| crystal | symmetry | system | theory | remark | result |
|---|---|---|---|---|---|
| Al5Sb3Te3 | Pmm2 | nitrogen substitutional on tellurium (NTe) | ML-r2SCAN with HSE06 band edges | further charges may be stable | transition level above valence band (0/-1) 0.11 eV |
| Au (100) (Fm-3m) deposited on LaAsTe (001) (Pnma) | - | - | ML-r2SCAN+rVV10 with HSE06 band edges | this method failed a lab check | electron barrier 0.13 eV |
| Sc3PdGa3 | C2/m | - | an ML model of the bands' velocities (r2SCAN, with PBEsol's spin-orbit correction) | - | plasma energy in r2SCAN 2.59 eV |
| PtInAs | C2/m | - | ML-r²SCAN | - | formation energy -0.40 eV per atom |
| β-YF3-type YF3 (010) covered by Cu (001) | - | - | ML-r2SCAN+rVV10 | this method failed a lab check | work of separation 0.42 J/m² |
| LaMnHf2 | I4/mmm | - | ML-r2SCAN+rVV10 | - | bulk modulus 65 GPa |
| CaZn2H24C18O12 | I-4 | - | ML-r2SCAN, quasi-harmonic to first order | - | mean linear thermal expansion at 300 K by r2SCAN 17.2 10⁻⁶/K |
| AgBi4Cl13 | P21/c | - | ML-r²SCAN | - | bulk modulus 17.8 GPa |
| amorphous Ga78Si8Zn8In6 oxide | - | - | ML-r2SCAN+rVV10 | a learned potential made the glass | formation energy -2.05 eV/atom |
| Ba(BrO3)2·H2O | C2/c | - | ML-r²SCAN | without LO-TO splitting | highest zone-center phonon 3709 cm⁻¹ |
| C14H10O4 | P2/c | - | ML-r2SCAN+rVV10 | - | predicted band gap 2.47 eV |
| FeAl(BO3)2 | R-3 | - | ML-r2SCAN+U | without LO-TO splitting | highest zone-center phonon 1270 cm⁻¹ |
| amorphous GeSbSe (atomic ratio Ge:Sb:Se = 40:21:39) | - | - | ML-r2SCAN with HSE06's shift | a learned potential made the glass; this method failed a lab check | predicted Tauc gap 0.55 eV |
| TlAl7Te16O44 | P1 | - | ML-HSE | - | predicted band gap 3.46 eV |
| LuRu2Si2 | I4/mmm | - | ML-r²SCAN | - | predicted band gap 0.00 eV |
| Be2PN3 | Imm2 | temperature: 300 | ML-r²SCAN | - | mean lattice thermal conductivity with one isotope of each element at 300 K by the Boltzmann equation in r2SCAN 200 W/(m K) |